Estimated by a model fitted to DFT

Fm-3m YH2(111) on Pn-3m SiC2N4(111); ML-r²SCAN+rVV10 (remark: this method failed a lab check: work of separation); interfacial work of separation 1.2 J/m2
face-centered cubic Au(110) with a cubic Mo₃Si(100) overlayer; ML-r²SCAN+rVV10; interfacial work of separation 3.36 J/m2
Fd-3m HfMo2(100) on Pnma LaFeO3(100); ML-r²SCAN+rVV10 (remark: this method failed a lab check: work of separation); interfacial work of separation 2.63 J/m2
Fm-3m TiC(100) on Fd-3m HfMo2(100); ML-r²SCAN+rVV10; interfacial work of separation 3.31 J/m2
orthorhombic V₂MoO₈(010) with an orthorhombic BaMgF₄(010) overlayer; ML-r²SCAN+rVV10; interfacial work of separation 0.65 J/m2
Cmc21 Cs2S3(010) on Ibam SiS2(010); ML-r²SCAN+rVV10; interfacial work of separation 0.18 J/m2
orthorhombic AlInN₂(010) [wurtzite (10-10)] with a bct In(001) overlayer; ML-r²SCAN+rVV10 (remark: this method failed a lab check: work of separation); interfacial work of separation 1.62 J/m2
cubic HfPdSn(100) with a tetragonal SnF₄(001) overlayer; ML-r²SCAN+rVV10; interfacial work of separation 1.96 J/m2
chalcopyrite-type CuPN₂(101) with a B1 MgO(100) overlayer; ML-r²SCAN+rVV10; interfacial work of separation 1.09 J/m2
Ce(111) deposited on Ta₂C(011̄1); ML-r²SCAN+rVV10 (remark: this method has passed no lab check, and failed one on pairs that react); interfacial work of separation 3.15 J/m2
B1 LaBi(100) with a hexagonal LiPd(0001) overlayer; ML-r²SCAN+rVV10; interfacial work of separation 1.78 J/m2
cubic perovskite SrMnO₃(111) with a tetragonal TiSb₂(112) overlayer; ML-r²SCAN+rVV10 (remark: this method failed a lab check: work of separation); interfacial work of separation 2.45 J/m2